| Crystal | Space group | Case | Method | Average lattice thermal conductivity κL at 300 K without isotope scattering (Boltzmann transport equation, r2SCAN) [W/m·K] |
|---|---|---|---|---|
| Zn2InPSe2 | R3m, no. 160 | temperature: 300 | ML-r²SCAN+rVV10 | 14.6 |
| SrIn2GeO6 | Ibca, no. 73 | - | ML-r²SCAN | 3.09 |